| crystal | space group | functional | size of hydrostatic d [pC/N] |
|---|---|---|---|
| Ag₂OSe₂Sn | Cmc2₁, orthorhombic | ML-r²SCAN+rVV10 and r²SCAN | 5.5 |
| AgAlSc₂O₄ (silver aluminum scandium oxide) | P6̄m2, hexagonal | ML-r2SCAN | 0.1 |
| InOPZn | Pca2₁, orthorhombic | ML-r2SCAN | 3.4 |
| CaGeS₃Se | P6̄m2, hexagonal | ML-r²SCAN+rVV10 and r²SCAN | 1.3 |